Machine-learning estimates, not calculations

Task: estimate the ML-estimated hybrid DFT (HSE06) result for S_O–Co_i in beta-Ga2O3 (space group C2/m, #12).
Answer: binding energy of the complex (energy cost of separating the pair) for Fermi level at the host's own trapped hole's level -1.98 eV

Task: estimate the surrogate hybrid DFT (HSE06) result for C_B–Sc_B in c-BN (remark: shallow levels aren't counted).
Answer: transition level ε(+/−) measured from the VBM 4.78 eV

Task: estimate the estimated DFT (r2SCAN) result for Fe migration by the interstitial mechanism in ZrO2 (space group P42/nmc) (tetragonal, charge +2).
Answer: migration barrier 2.25 eV

Q: What does ML-predicted hybrid DFT (HSE06) give for Cd_Zn–Fe_Ga in InGaZnO4 (space group P2/m, #10) (atomically ordered alloy) (remark: shallow levels aren't counted)?
A: The transition level ε(2+/+) measured from the VBM is 0.02 eV.

Task: estimate the ML-hybrid DFT (HSE06) result for Al_Si–Cl_C in 4H-SiC (remark: shallow levels aren't counted).
Answer: transition level ε(+/0) measured from the VBM 2.52 eV

Task: estimate the ML-hybrid DFT (HSE06) result for Al_Sc–Cd_Sc in cubic Sc2O3 (space group Ia-3, #206).
Answer: binding energy of the complex (energy cost of separating the pair) for Al_Sc[0] + Cd_Sc[−] → (Al_Sc-Cd_Sc)[−] 0.16 eV

Q: What does ML-predicted hybrid DFT (HSE06) give for a vacancy of Mo next to interstitial O in 2H-MoS2 (space group P63/mmc)?
A: The binding energy of the complex (energy cost of separating the pair) for E_F at the CBM is 0.74 eV.

Q: What does ML-predicted hybrid DFT (HSE06) give for Mn_Zn–H_i in zincblende ZnS (space group F-43m, #216) (remark: shallow levels aren't counted)?
A: The transition level ε(2+/+) measured from the VBM is 0.03 eV.

Q: What does estimated hybrid DFT (HSE06) give for Ag_Zr–Si_Hf in HfZrO4 (space group Pc, #7) (atomically ordered alloy) (remark: shallow levels aren't counted)?
A: The transition level ε(0/−) measured from the VBM is 1.08 eV.

Task: estimate the surrogate DFT (r2SCAN) result for Cl migration by the vacancy mechanism in TaN (space group P-6m2) (WC-type, on Ta's site, paired with a vacancy of Ta).
Answer: migration barrier 3.79 eV

Q: What does estimated hybrid DFT (HSE06) give for As_N–Zr_Al in AlN (remark: shallow levels aren't counted)?
A: The transition level ε(0/−) measured from the VBM is 4.97 eV.

Task: estimate the ML-predicted hybrid DFT (HSE06) result for Sn_Ti–Na_i in rutile TiO2 (space group P4_2/mnm, #136).
Answer: binding energy of the complex (energy cost of separating the pair) for neutral defects -0.06 eV

Task: estimate the surrogate hybrid DFT (HSE06) result for Fe_Si–Na_i in low quartz (SiO2) (remark: shallow levels aren't counted).
Answer: transition level ε(0/2−) measured down from the CBM 0.47 eV

Task: estimate the estimated hybrid DFT (HSE06) result for Pd on Si's site next to interstitial Mn in diamond cubic Si (space group Fd-3m).
Answer: binding energy of the complex (energy cost of separating the pair) for Pd_Si[0] + Mn_i[2+] → (Pd_Si-Mn_i)[2+] 0.93 eV

Q: What does ML-hybrid DFT (HSE06) give for Be_Sn–N_O in rutile SnO2 (space group P4_2/mnm, #136) (remark: shallow levels aren't counted)?
A: The transition level ε(4+/3+) measured down from the CBM is 2.04 eV.

Q: What does surrogate hybrid DFT (HSE06) give for B_In–Li_i in InP?
A: The binding energy of the complex (energy cost of separating the pair) for E_F at the VBM is 0.02 eV.